crystal; symmetry; functional; predicted band gap [eV]
lithium plutonium chloride Li2PuCl8; R3; ML-HSE06; 2.17